Surrogate-model predictions

## Ni(110) [Fm-3m] on a Bi2Ir2O7(111) [Fd-3m] substrate
ML-predicted r2SCAN+rVV10 results
W_sep: 2.49 J/m2

## Pm-3m LaZn(100) on P-1 CaGe2O5(100)
ML-predicted r2SCAN+rVV10 results
remark: this method failed a lab check: work of separation
W_sep: 2.84 J/m2